Approximate values: calculated results with some random noise added.

The approximate r²SCAN result for the E_bind (positive means attraction) for C_{As}[−1] + Va_{As}[+1] -> (C_{As}–Va_{As})[0] of C on As's site next to a vacancy of As in cubic BAs (F-43m) (remark: C_As–v_As(0) can rearrange into a lower defect; v_As(+1) can rearrange into a lower defect) is 1.39 eV.
The approximate r²SCAN highest transition state energy for dopant hopping for O-vacancy-assisted migration of O-site S in yttrium aluminium garnet (Y3Al5O12) (Ia-3d, no. 230, garnet, +2 charge state) is 1.63 eV.
Within approximate HSE06, the energy of segregation from the silicon interior to the interface for Li_i at the Si/Si0.75Ge0.25(001) heterointerface (1.66×10¹⁴/cm²) (remark: the alloy is an ordered stand-in) comes to 0.0 eV.
Estimated migration barrier for 3D diffusion for Ni_{i} diffusion in aluminum(III) oxide (Al2O3) (R-3c, no. 167, corundum, neutral) (approximate r²SCAN): about 1.6 eV.
Next is the tetragonal TaP(101)/trigonal BaZnO2(10-10) interface (remark: this method failed a lab check: work of separation), where approximate r²SCAN+rVV10 puts the ideal work of separation (W_sep) at about 2.17 J/m^2.
For zinc substituted for germanium or silicon at the interface of Si0.5Ge0.5 grown on Si(110) (1.19×10¹⁴/cm²) (remark: the alloy is an ordered stand-in), approximate HSE06 gives the ΔE vs. main interface site (Si site, Si interior) as 0.5 eV.
In the case of a complex of a vacant O site and a substitutional Y impurity at the Ti site (Va_{O}–Y_{Ti}) in anatase (titanium(IV) oxide) (remark: Y_Ti–v_O(+1) is lower with its parts further apart), the minimum energy found with respect to the nearest pair for charge +1 and defect–defect distance 3.87 Å from approximate r²SCAN is about 0.2 eV.
At the approximate r²SCAN level, the metastable (−1/−2) charge transition level above the VBM for a complex of a substitutional As impurity at the Si site and a substitutional As impurity at the Si site (As_{Si}–As_{Si}) in low quartz (silicon(IV) oxide) (remark: the host may rearrange around As_Si–As_Si(-2)) is 4.33 eV.
For a complex of a substitutional Fe impurity at the Ga site and a substitutional Be impurity at the Ga site (Fe_{Ga}–Be_{Ga}) in alpha-gallium mononitride, we find the approximate HSE06 E_bind (positive means attraction) for Be_{Ga}[−1] + Fe_{Ga}[−1] -> (Be_{Ga}–Fe_{Ga})[−2] to be about -0.62 eV.
As for Sn-vacancy-assisted migration of Sn-site W in tin(IV) oxide (SnO2) (P4_2/mnm, no. 136, rutile, -2 charge state), the highest transition state energy for dopant hopping with approximate HSE06 comes out at 3.8 eV.
We report the approximate r²SCAN with HSE06 band edges n-SBH for Sc5Si3 on Si(001), with segregated Zr (remark: this method failed its lab check) as about -0.01 eV.
Within approximate r²SCAN, the minimum energy found with respect to the nearest pair for charge 0 and defect–defect distance 3.69 Å for a complex of a substitutional F impurity at the O site and a substitutional B impurity at the Si site (F_{O}–B_{Si}) in sinoite (disilicon dinitride oxide) comes to about 2.02 eV.
In this work, the (+1/0) charge transition level above the VBM for a complex of Sb at a substitutional site and As at a substitutional site (Sb_{Si}–As_{Si}) in diamond cubic elemental silicon at the approximate HSE06 level is 0.97 eV.
In the case of the hexagonal NbAu2(10-10)/orthorhombic Ag2GeS3(100) interface (remark: this method failed a lab check: work of separation), the ideal work of separation (W_sep) from approximate r²SCAN+rVV10 is about 2.7 J/m^2.
With approximate r²SCAN, the (+3/0) charge transition level above the VBM for C on N's site next to Sc on Ga's site in wurtzite GaN (P63mc) is -0.69 eV.
